formula  symmetry  theory  remark  estimated E_gap [eV]
Cs3K3ErRuF12  Pc, no. 7  ML-HSE06 hybrid DFT  4f levels left out  2.91
Be9C3N2  P312, no. 149  ML-HSE06 hybrid DFT  -  2.31
VMo3O8  R-3m, no. 166  ML-HSE06 hybrid DFT  -  0.76
RhAlP  F-43m, no. 216  ML-HSE06 hybrid DFT  -  0.00
La4GeTeS2  P2/m, no. 10  ML-HSE06 hybrid DFT  -  0.00
Ca4O3  R-3m, no. 166  ML-HSE06 hybrid DFT  -  0.00
Hf2ZrMn3SnGe2O18  R3  ML-HSE06 hybrid DFT  -  3.52
MgTiF6 (magnesium fluorotitanate)  P422, no. 89  ML-HSE06 hybrid DFT  -  6.98
Rb6Ca3TeC9  P3m1, no. 156  ML-HSE06 hybrid DFT  -  1.95
YScO3 (yttrium orthoscandate)  R3c, no. 161  ML-HSE06 hybrid DFT  -  6.33
CaBiO(BO3)  C2/m  ML-HSE06 hybrid DFT  -  4.23
C12H11IN2O  P-1, no. 2  ML-HSE06 hybrid DFT  -  3.50